None of the values below was calculated or measured; each is a machine-learned estimate of what the named method would yield. Some random noise has been added.

ML-HSE06 association energy (energy cost of separating the pair) for neutral pair from neutral constituents for a complex of a vacant O site and Cu in an interstitial position (Va_{O}–Cu_{i}) in rutile tin dioxide (No. 136): 1.32 eV.
Here the neutral-pair binding energy for a single Co adatom adjacent to a single Cu adatom in 1L-WSe2 is given by ML-HSE06 as 1.18 eV.
[ML-HSE06] The pair binding energy (positive = bound) for neutral defects for the Clᵢ-V_O complex in rutile (TiO₂) is about 5.96 eV.
Evaluating the Eb for neutral pair from neutral constituents (positive = bound) for a defect pair of Te at the O position and the Pd interstitial (Te_O–Pd_i) in α-quartz GeO2 (P3121, #152) with ML-HSE06 gives about 0.5 eV.
The ML-HSE06 number for the binding energy (positive if they attract) (between neutral defects) of a Re–F defect pair (Re_{In}–F_{i}) in cubic In2O3 is about 2.2 eV.
ML-HSE06 | a complex of an interstitial manganese atom and chlorine substituting for oxygen in α-tin(II) oxide (P4/nmm, #129) | pairing energy for neutral pair from neutral constituents (energy cost of separating the pair) | 0.0 eV
Based on ML-HSE06, the pairing energy (neutral defects, positive if bound) for a complex of carbon substituting for arsenic and hydrogen at an interstitial site in aluminum arsenide is estimated at 2.54 eV.
ML-HSE06 puts the pair binding energy for neutral pair from neutral constituents (energy cost of separating the pair) for Sb substituting for O paired with a vacant O site in anatase O2Ti at about 1.6 eV.
Q: What is the ML-HSE06 binding energy (positive if they attract) (between neutral defects) for a N interstitial defect adjacent to a Nb interstitial defect in rhombohedral perovskite AlLaO$_3$? A: 4.5 eV.
When an Au-on-Ti substitution paired with the S interstitial in rutile TiO₂ is treated with ML-HSE06, the complex binding energy for neutral defects (energy cost of separating the pair) is 1.6 eV.
Within ML-HSE06, the binding energy of the complex for neutral pair from neutral constituents (energy released on pairing) for an interstitial Nb atom neighboring Sb incorporated on the Se sublattice in 2H-WSe2 (No. 194) comes to about 1.9 eV.
With the ML-HSE06 functional, the complex binding energy for neutral pair from neutral constituents (energy released on pairing) for a vacancy of In next to Na on In's site in CuAu-I ordered InGaAs2 (P-4m2, an ordered alloy) works out to 1.04 eV.
The entry for Ti on Al's site next to interstitial C in wurtzite AlN (P63mc) records the ML-HSE06 binding energy of the complex for neutral defects (positive = bound) as about 2.82 eV.
With exchange and correlation described by ML-HSE06, the binding energy (positive if they attract) (between neutral defects) for a nearest-neighbor V_{O}–Li_{i} pair in tetragonal strontium titanium oxide is 0.9 eV.
Q: What is the ML-HSE06 E$_{bind}$ (isolated defects minus complex) for neutral defects for the Cu$_{Al}$-Cu$_{i}$ complex in alpha-aluminum(III) oxide? A: 6.0 eV.
